compound & symmetry & case & theory & remark & result \\
\hline
GeSb$_{2}$Te$_{4}$(0001) covered by PtIn$_{2}$(111) & - & - & ML-r²SCAN+rVV10 & this method failed a lab check & work of separation 0.56 J/m² \\
V8Co3NiO24 & I-4 & at 300 K & ML-r²SCAN+U & - & isotopically pure lattice thermal conductivity 2.72 W/(m K) \\
TiRe on F-terminated diamond(110) & - & - & ML-r²SCAN with HSE06 band edges & this method failed a lab check & electron barrier 1.39 eV \\
VTlO$_{2}$F$_{2}$ & #11 & - & ML-HSE06 & - & predicted band gap 3.06 eV \\